{"formula": "CsNaCrO4", "sg": "P21/c", "xc": "ML-r2SCAN meta-GGA", "remark": "without LO-TO splitting", "highest-frequency Γ mode without LO–TO splitting [cm-1]": 958}
{"formula": "Mg4Pd2Y5", "sg": "Pbam, no. 55", "case": "(011) slab", "xc": "ML-r2SCAN meta-GGA", "surface formation energy [J m⁻²]": 1.07}
{"formula": "P63/mmc Os(0001) on P212121 As2O5(100)", "xc": "ML-r²SCAN+rVV10 with HSE06 band edges", "remark": "this method failed a lab check", "n-type barrier height [eV]": 0.20}
{"formula": "orthorhombic SrZnO2(001)/cuprite Cu2O(111) heterojunction", "xc": "ML-r²SCAN+rVV10 with HSE06 band edges", "barrier height for holes going from the film to the substrate [eV]": -1.74}